Properties predicted by machine learning for possibly hypothetical materials

Task: estimate the ML-DFT (r2SCAN) result for trigonal Bi3GaSi6O18 [P3].
Answer: enthalpy of formation -2.46 eV atom⁻¹

Q: What does ML-DFT (r2SCAN) give for the B–Rh antisite pair in orthorhombic ZrRhB4 [Pbam] (charge: 0)?
A: The site-exchange energy for two neighboring atoms is 2.81 eV.

Task: estimate the ML-DFT (r2SCAN) result for Al4Mo3RuO8 [I4/mmm].
Answer: enthalpy of formation -2.24 eV atom⁻¹

Task: estimate the ML-r²SCAN+rVV10 result for the (001) surface of C7H6NNaO3S2 [P212121] (from the bulk band edges).
Answer: ionization potential (IP) 5.33 eV

Q: What does ML-r²SCAN+rVV10 give for monoclinic Ba2CdBiC [P21/m]?
A: The estimated bandgap energy is 0.00 eV.

Task: estimate the ML-r²SCAN and r²SCAN+rVV10 result for tetragonal Ba2Zn2As2O [I4/mmm].
Answer: high-frequency dielectric constant 9.4

Task: estimate the ML-r²SCAN+rVV10 result for GeSe [I4/m].
Answer: enthalpy of formation -0.17 eV atom⁻¹

Q: What does ML-DFT (r2SCAN) give for rhombohedral K6TeO6 [R-3] (remark: without LO-TO splitting)?
A: The top zone-centre optical mode is 589 cm⁻¹.

Q: What does ML-DFT (PBEsol) give for a (10-11)-oriented surface of trigonal LaAu2Bi2 [P-3m1]?
A: The surface energy per unit area is 0.51 J/m^2.

Q: What does ML-DFT (r2SCAN) give for a (01-15)-oriented surface of rhombohedral YHf3C4 [R-3m]?
A: The workfunction is 3.48 eV.

Q: What does ML-r²SCAN with HSE06 band edges give for N at the O position in orthorhombic magnesium orthosilicate [Imma] (remark: further charges may be stable)?
A: The (0/−) level relative to the valence band maximum is 3.03 eV.

Q: What does ML-r²SCAN+D4 give for Nb8InSb [R32]?
A: The enthalpy of formation is -0.11 eV atom⁻¹.

Q: What does ML-DFT (r2SCAN) give for a (001)-oriented surface of monoclinic Ca2Rh2In3 [C2/m]?
A: The surface energy per unit area is 0.97 J/m^2.

Task: estimate the ML-DFT (r2SCAN) result for amorphous SiO2/HfO2 with an oxide layer of 75% Cs and 25% Ta (remark: a learned potential made the glass; this method failed a lab check; the HfO2 is largely crystalline).
Answer: threshold voltage shift -1.679 V

Task: estimate the ML-r²SCAN with HSE06 band edges result for As at the Ge position in cubic magnesium germanide [Fm-3m] (remark: further charges may be stable).
Answer: (0/−) level relative to the valence band maximum 0.85 eV

Q: What does ML-DFT (PBEsol) give for ScZr6MgC8 [Fm-3m]?
A: The shear modulus of elasticity is 131 GPa.